1. CrB-type NiB(110) contact on cubic Ca₃SnO(110): ML-r2SCAN+rVV10 with HSE06 band edges (remark: this method failed a lab check) electron barrier height 0.73 eV
2. cubic ScPt₃(111) contact on tetragonal GeO₂(110): ML-r2SCAN+rVV10 with HSE06 band edges (remark: this method failed a lab check) electron barrier height 0.51 eV
3. cubic LaCd(110) contact on orthorhombic BaSiN₂(010): ML-r2SCAN+rVV10 with HSE06 band edges (remark: this method failed a lab check) electron barrier height 2.07 eV
4. Im-3m Na(110) on F-43m GaSb(110): ML-r2SCAN+rVV10 with HSE06 band edges (remark: this method failed a lab check) electron barrier height 0.42 eV
5. face-centered cubic Al(100) contact on rhombohedral GeSb₂Te₄(0001): ML-r2SCAN+rVV10 with HSE06 band edges (remark: this method failed a lab check) electron barrier height -0.06 eV
6. cubic PrH₂(110) contact on t-ZrO₂(001): ML-r2SCAN+rVV10 with HSE06 band edges (remark: this method failed a lab check; 4f levels left out) electron barrier height 0.73 eV
7. hexagonal Ti(0001) contact on orthorhombic HfGeTe₄(010): ML-r2SCAN+rVV10 with HSE06 band edges (remark: this method failed a lab check) electron barrier height 0.25 eV
8. cubic CoSi₂(110) contact on cubic ScPdSb(100), lattice match 3: ML-r2SCAN+rVV10 with HSE06 band edges (remark: this method failed a lab check) electron barrier height 0.53 eV
9. cubic LaPt₂(111) contact on rhombohedral KYS₂(101̄1): ML-r2SCAN+rVV10 with HSE06 band edges (remark: this method failed a lab check) electron barrier height 0.41 eV
10. hexagonal Y₅Ge₃(0001) contact on monoclinic NdCuS₂(001): ML-r2SCAN+rVV10 with HSE06 band edges (remark: this method failed a lab check; 4f levels left out) electron barrier height 0.50 eV
11. tetragonal PaAs₂(001) contact on rhombohedral GeSb₂Te₄(0001): ML-r2SCAN+rVV10 with HSE06 band edges (remark: this method failed a lab check) electron barrier height 0.04 eV
12. hexagonal MoC(112̄0) contact on orthorhombic CaSO₄(010): ML-r2SCAN+rVV10 with HSE06 band edges (remark: this method failed a lab check) electron barrier height 3.21 eV
13. Pu2C3-type Y₂C₃(110) contact on cubic NaF(100): ML-r2SCAN+rVV10 with HSE06 band edges (remark: this method failed a lab check) electron barrier height 1.58 eV
14. cubic ZrIr₃(110) contact on trigonal ZrSe₂(0001): ML-r2SCAN+rVV10 with HSE06 band edges (remark: this method failed a lab check) electron barrier height 0.14 eV
15. CsCl-type PrMg(100) contact on orthorhombic As₂SO₆(001): ML-r2SCAN+rVV10 with HSE06 band edges (remark: this method failed a lab check; 4f levels left out) electron barrier height 2.50 eV
16. trigonal Ti₂O(101̄0) contact on cubic Ag₂MoO₄(110): ML-r2SCAN+rVV10 with HSE06 band edges (remark: this method failed a lab check) electron barrier height 1.49 eV
17. cubic TiIr₃(110) contact on CsIO₃(112̄0) (R3m): ML-r2SCAN+rVV10 with HSE06 band edges (remark: this method failed a lab check) electron barrier height 1.48 eV
18. Fm-3m Pd(111) on P4mm BaTiO3(100): ML-r2SCAN+rVV10 with HSE06 band edges (remark: this method failed a lab check) electron barrier height 0.53 eV
19. cubic ZrB₁₂(100) contact on tetragonal AlGaAs₂(100) [zincblende (110)]: ML-r2SCAN+rVV10 with HSE06 band edges (remark: this method failed a lab check) electron barrier height 0.88 eV
20. rutile-type IrO₂(101) contact on cubic ScAuSn(110): ML-r2SCAN+rVV10 with HSE06 band edges (remark: this method failed a lab check) electron barrier height 0.33 eV
21. cubic ZrRu(110) contact on orthorhombic Ag₂SeO₄(111): ML-r2SCAN+rVV10 with HSE06 band edges (remark: this method failed a lab check) electron barrier height -0.10 eV
22. I4/mcm Ta2Ni(211) on P21/m ZrS3(001): ML-r2SCAN+rVV10 with HSE06 band edges (remark: this method failed a lab check) electron barrier height 0.04 eV
23. Fm-3m Cu(100) on Pnma Ca2Si(001): ML-r2SCAN+rVV10 with HSE06 band edges (remark: this method failed a lab check) electron barrier height 0.44 eV
24. Chevrel-phase Mo₃Te₄(101̄1) contact on cubic YN(100): ML-r2SCAN+rVV10 with HSE06 band edges (remark: this method failed a lab check) electron barrier height 0.51 eV
25. trigonal Ta₂C(011̄1) contact on cubic ZnS(110), lattice match 3: ML-r2SCAN+rVV10 with HSE06 band edges (remark: this method failed a lab check) electron barrier height 0.87 eV
26. tetragonal ZrAl₃(001) contact on orthorhombic V₂MoO₈(010): ML-r2SCAN+rVV10 with HSE06 band edges (remark: this method failed a lab check) electron barrier height -0.20 eV
27. face-centered cubic Rh(100) contact on monoclinic TaON(111̄): ML-r2SCAN+rVV10 with HSE06 band edges (remark: this method failed a lab check) electron barrier height 0.87 eV
28. P-6m2 MoP(0001) on I4/mmm Bi2O2Te(103): ML-r2SCAN+rVV10 with HSE06 band edges (remark: this method failed a lab check) electron barrier height -0.39 eV
29. face-centered cubic Al(111) contact on rhombohedral KNdTe₂(0001): ML-r2SCAN+rVV10 with HSE06 band edges (remark: this method failed a lab check; 4f levels left out) electron barrier height 1.83 eV
30. Cmcm ZrTe5(010) on P21/c ZrO2(110): ML-r2SCAN+rVV10 with HSE06 band edges (remark: this method failed a lab check) electron barrier height 3.02 eV
31. cubic V₃Sb(100) contact on β-CdUO₄(010): ML-r2SCAN+rVV10 with HSE06 band edges (remark: this method failed a lab check) electron barrier height 0.68 eV
32. tetragonal TiAl(101) contact on CrVO4-type InVO₄(010): ML-r2SCAN+rVV10 with HSE06 band edges (remark: this method failed a lab check) electron barrier height 0.92 eV